README: all listed values are machine-learned estimates of what the stated method would give and should not be cited as calculations or measurements. Some random noise has been added.

Density functional theory with ML-r2SCAN meta-GGA puts the interface segregation energy for one zirconium atom in an interstitial position where CoSi meets Si(111) (remark: an idealized interface) at -2.83 eV.
Within the ML-HSE06 hybrid DFT approximation, the association energy (energy cost of separating the pair) for neutral pair from neutral constituents for a Ni–N defect pair (Niᵢ–N_{Si}) in Si takes the value 1.4 eV.
The value we adopt for the ML-HSE06 hybrid DFT E_bind (> 0 is attractive) for neutral defects of a pair made of interstitial ruthenium and nitrogen-site molybdenum in sinoite (Si2N2O) is 5.3 eV.
Applied to Ru on Si's site next to Se on Ge's site in zinc-blende SiGe (F-43m, an ordered alloy), ML-HSE06 hybrid DFT gives the binding energy (positive if they attract) (between neutral defects) as 1.7 eV.
The short answer is that the ML-HSE06 hybrid DFT binding energy (positive if they attract) (between neutral defects) for the barium–phosphorus complex (Ba(Si)–P(C)) in zinc-blende silicon carbide is 1.2 eV.
The table lists the ML-r2SCAN meta-GGA dopant segregation energy (positive if the dopant prefers the semiconductor interior to every interface site) for one lithium atom in an interstitial position at the a-Al2O3/Si(001) interface (remark: an idealized interface; a learned potential made the glass) as -1.48 eV.
